Machine-learning estimates, not calculations

## P6₃/mmc Ti₂AlC (0001)/R-3m NaTmS₂ (0001) stack
ML-estimated r²SCAN+rVV10 results
remark: this method failed a lab check: work of separation
work of interfacial separation: 1.5 J/m2